Estimated by a model fitted to DFT

- Fm-3m LaH2(110) on R-3m LiPb(11-20): ML-predicted r2SCAN+rVV10 work of separation 1 J/m²
- bcc Ta(111)/trigonal CaZn2As2(0001) stack: ML-predicted r2SCAN+rVV10 (remark: this method failed a lab check: work of separation) work of separation 2.9 J/m²
- P213 PtAl(111) on P63/mmc MoSe2(0001): ML-predicted r2SCAN+rVV10 (remark: this method failed a lab check: work of separation) work of separation 1 J/m²
- rhombohedral Sb(0001)/hexagonal Li3P(10-10) stack: ML-predicted r2SCAN+rVV10 (remark: this method failed a lab check: work of separation) work of separation 0.4 J/m²
- rhombohedral Pt3Te4(0001)/rhombohedral RbDyO2(10-11) stack: ML-predicted r2SCAN+rVV10 (remark: this method failed a lab check: work of separation) work of separation 0.4 J/m²
- tetragonal YSi2(101)/rhombohedral Y2C(0001) stack: ML-predicted r2SCAN+rVV10 work of separation 2.6 J/m²
- cubic V3Sb(110)/orthorhombic Ba2ZnBi2(010) stack: ML-predicted r2SCAN+rVV10 (remark: this method failed a lab check: work of separation) work of separation 1.7 J/m²
- Pm-3n Nb3Au(100) on P-3m1 TiSe2(0001): ML-predicted r2SCAN+rVV10 work of separation 2 J/m²
- Sb(0001) on Pd-ended PdCoO2(0001) (delafossite structure): ML-predicted r2SCAN+rVV10 (remark: this method has passed no lab check, and failed one on pairs that react) work of separation 2.6 J/m²
- Fm-3m NbN(100) on Fd-3m LiZn(100): ML-predicted r2SCAN+rVV10 work of separation 2 J/m²
- I4/mcm Zr2Si(211) on Fm-3m PbS(111): ML-predicted r2SCAN+rVV10 (remark: this method failed a lab check: work of separation) work of separation 1.9 J/m²
- anti-bixbyite Mg3P2(110)/orthorhombic Ag2SO4(011) stack: ML-predicted r2SCAN+rVV10 work of separation 1.9 J/m²